Surrogate-model predictions

Within estimated r2SCAN+rVV10, Fm-3m PtIn2(111) on Fm-3m Fe3Si(111) is found to have a work of separation of 2.6 J/m².

Ag2GeO3 (010) (P2_12_12_1) covered by InBO3 (10-11) (R-3c) was studied in estimated r2SCAN+rVV10, where its work of separation equals 1.35 J/m².

BaCu4S3 (010) (Cmcm) covered by InTaO4 (110) (P2/c) was studied in estimated r2SCAN+rVV10, where its work of separation equals 1.25 J/m².

BiO2 (100) (C2/c) covered by La2BiO2 (101) (I4/mmm) was studied in estimated r2SCAN+rVV10 (remark: this method failed a lab check: work of separation), where its work of separation equals 2 J/m².

P21/m Ir4Si5(10-1) on Fd-3m NdMg2(111) was studied in estimated r2SCAN+rVV10, where its work of separation equals 3.05 J/m².

V3Si (110) (Pm-3n) covered by YB2 (10-11) (P6/mmm) was studied in estimated r2SCAN+rVV10, where its work of separation equals 3.68 J/m².

LaGa2 (0001) (P6/mmm) covered by Pa (110) (I4/mmm) was studied in estimated r2SCAN+rVV10, where its work of separation equals 2.94 J/m².

Within estimated r2SCAN+rVV10, the TiAl (101)/NbO (110) (niobium monoxide type) interface (remark: this method has passed no lab check, and failed one on pairs that react) is found to have a work of separation of 3.19 J/m².

MgTe (10-10) (P6_3mc) covered by Al4C3 (0001) (R-3m) was studied in estimated r2SCAN+rVV10, where its work of separation equals 0.46 J/m².

the Al3Sc (111)/MoO3 (100) (molybdite type) interface was studied in estimated r2SCAN+rVV10 (remark: this method failed a lab check: a work of adhesion's change between two substrates), where its work of separation equals 2.67 J/m².

Within estimated r2SCAN+rVV10, Ti3SiC2 (0001) (P6_3/mmc) covered by Y5Ge3 (0001) (P6_3/mcm) is found to have a work of separation of 3.33 J/m².

I41/amd Mo2N(100) on Fm-3m Ag(111) was studied in estimated r2SCAN+rVV10, where its work of separation equals 2.23 J/m².

Within estimated r2SCAN+rVV10, the Li (110)/BeAl2O4 (101) (olivine type) interface (remark: this method failed a lab check: a work of adhesion's change between two substrates) is found to have a work of separation of 1.67 J/m².

the Rh (111)/W5Si3 (101) (W5Si3 type) interface was studied in estimated r2SCAN+rVV10 (remark: this method has passed no lab check, and failed one on pairs that react), where its work of separation equals 5.35 J/m².

Within estimated r2SCAN+rVV10, CaNb2O6 (010) (Pbcn) covered by ZrO2 (110) (Fm-3m) is found to have a work of separation of 2.04 J/m².

Within estimated r2SCAN+rVV10, Hf2Si (001) (I4/mcm) covered by TaMoN (001) (P4/nmm) is found to have a work of separation of 2.88 J/m².

Within estimated r2SCAN+rVV10, P63/m Nb3S4(11-20) on F-43m GaAs(110) (remark: this method failed a lab check: work of separation) is found to have a work of separation of 0.42 J/m².

HfB2 (0001) (P6/mmm) covered by Th (111) (Fm-3m) was studied in estimated r2SCAN+rVV10, where its work of separation equals 4.38 J/m².

Within estimated r2SCAN+rVV10, Cu15Si4 (100) (I-43d) covered by NbTe4 (100) (P4/mcc) is found to have a work of separation of 1.22 J/m².

the Tl (0001)/BeO (11−20) (wurtzite type) interface was studied in estimated r2SCAN+rVV10 (remark: this method failed a lab check: a work of adhesion's change between two substrates), where its work of separation equals 0.39 J/m².

Within estimated r2SCAN+rVV10, Nd (0001) (P6_3/mmc) covered by CoGe (001) (C2/m) is found to have a work of separation of 3.61 J/m².

GeS (100) (Pnma) covered by TiGe2 (001) (Fddd) was studied in estimated r2SCAN+rVV10 (remark: this method failed a lab check: work of separation), where its work of separation equals 0.76 J/m².

Within estimated r2SCAN+rVV10, AlGaAs2 (100) (P-4m2) [zincblende (110)] covered by V3Sn (110) (Pm-3n) (remark: this method failed a lab check: work of separation) is found to have a work of separation of 3.57 J/m².

Within estimated r2SCAN+rVV10, the Sr (111)/MgB2 (10−11) (aluminium diboride type) interface (remark: this method has passed no lab check, and failed one on pairs that react) is found to have a work of separation of 1.54 J/m².